Estimates, from a fitted model

# ML-estimated enthalpy of formation from the elements [eV/atom]; ML-estimated volume per atom [Å³]; ML-estimated modulus of compression [GPa]; ML-estimated Debye temperature [K]
RbBiS -0.76 34.3 22 140
F4MoO2Sn -2.37 14.19 34 299
SnSe1.98O0.02 (space group P-3m1) -0.43 25.7 33 178
Mo3.02Pt0.98 -0.13 15.44 290 354
Cu0.85Au0.15 -0.04 12.60 150 302
LaFe3GaMg3 -0.15 18.74 67 313
SnNd3Eu3S10 -2.10 23.9 66 259
La10S14O -2.59 24.3 76 281
YRb2KH6 -0.41 19.62 19 271
SnTi4 -0.30 17.76 110 346
Li3.284Ni13.136Si4 (space group Cmcm) -0.43 11.37 160 417
TbBrO -3.27 20.0 48 239
In2BeS4 -0.87 21.0 62 280
Al3Mg -0.04 18.04 62 435
Nd5Sb3 -1.13 29.8 62 214
Ti3Si -0.52 15.87 130 436
PdCa -0.66 21.8 62 234
NOSb -0.48 17.89 28 232
CePdGe0.1Si0.9 (space group P-62m) -0.97 20.7 90 246
Fe3CdLu2S7 -1.21 20.7 68 260
LaCs3O3 -2.18 26.6 29 163
PdS3 -0.23 20.0 28 237
Gd0.85Dy0.15CoO2.968 -2.62 10.65 190 484
NaCd0.88Sn1.12O4 -1.79 12.67 120 402
Ti3Hf4Sr9O23 -3.54 13.44 150 487
Na2TiCl6 -1.93 25.0 16 211
Ni2Fe -0.08 11.31 180 451
V2Co3Sn4Mo2O18 -1.91 11.54 150 443
GeIn 0.03 25.0 48 196
AgHf3 -0.11 20.6 120 226
Cr6ScO8 -2.32 10.55 160 542
Cd2Si 0.02 21.9 63 273